# ML estimates (not first-principles results)

Calculations on MnTe [F-43m] with ML-r²SCAN, quasi-harmonic to first order yield a r2SCAN-calculated average linear thermal expansivity at T = 300 K of 3.5 ×10⁻⁶ K⁻¹.

Calculations on tetragonal Ti7Sn2B2C13 [P-42m] with ML-r²SCAN, quasi-harmonic to first order yield a r2SCAN-calculated average linear thermal expansivity at T = 300 K of 6.2 ×10⁻⁶ K⁻¹.

With ML-r²SCAN, quasi-harmonic to first order, we obtain for cubic LiVInSi [F-43m] a r2SCAN-calculated average linear thermal expansivity at T = 300 K of 17.9 ×10⁻⁶ K⁻¹.

With ML-r²SCAN, quasi-harmonic to first order, we obtain for rhombohedral ZrAl5Re4 [R-3] a r2SCAN-calculated average linear thermal expansivity at T = 300 K of 6.6 ×10⁻⁶ K⁻¹.

Calculations on rhombohedral SrCuRuPbO6 [R3m] with ML-r2SCAN meta-GGA yield an αV/3 at 300 K of 9.4 ×10⁻⁶ K⁻¹.

Calculations on BaHfZn4 [P6/mmm] with ML-r²SCAN, quasi-harmonic to first order yield a r2SCAN-calculated average linear thermal expansivity at T = 300 K of 15.2 ×10⁻⁶ K⁻¹.

With ML-r2SCAN meta-GGA, we obtain for MnW7 [Im-3m] an αV/3 at 300 K of 5.0 ×10⁻⁶ K⁻¹.

Calculations on monoclinic Bi2Mg3O6 [C2/m] with ML-r²SCAN, quasi-harmonic to first order yield a r2SCAN-calculated average linear thermal expansivity at T = 300 K of 11.2 ×10⁻⁶ K⁻¹.

With ML-r²SCAN, quasi-harmonic to first order, we obtain for trigonal Pb2Hf5N4 [P-3m1] a r2SCAN-calculated average linear thermal expansivity at T = 300 K of 9.3 ×10⁻⁶ K⁻¹.

With ML-r²SCAN, quasi-harmonic to first order, we obtain for monoclinic CaGd4O7 [C2/m] a r2SCAN-calculated average linear thermal expansivity at T = 300 K of 9.4 ×10⁻⁶ K⁻¹.

Calculations on hexagonal Be3Al2Ge6O18 [P6/mcc] with ML-r²SCAN, quasi-harmonic to first order yield a r2SCAN-calculated average linear thermal expansivity at T = 300 K of 2.2 ×10⁻⁶ K⁻¹.

With ML-r²SCAN, quasi-harmonic to first order, we obtain for monoclinic Ag2Zn2SiO5 [P2_1] a r2SCAN-calculated average linear thermal expansivity at T = 300 K of 6.6 ×10⁻⁶ K⁻¹.